Machine-learning estimates, not calculations

compound & theory & remark & work of separation [J/m²] \\
\hline
Ti₂AlN(101̄0) (P6₃/mmc) on a MgF₂(110) (P4₂/mnm) substrate & estimated r2SCAN+rVV10 & this method failed a lab check: work of separation & 0.87 \\
Fdd2 Ba3P4(110) on Pm-3m CsCl(110) & estimated r2SCAN+rVV10 & - & 0.52 \\
Im-3m Li(110) on Pm-3m Mg3NF3(100) & estimated r2SCAN+rVV10 & this method failed a lab check: work of separation & 0.73 \\
Au(111)/monoclinic tungsten trioxide-type WO₃(010) interface & estimated r2SCAN+rVV10 & this method failed a lab check: a work of adhesion's change between two substrates & 0.38 \\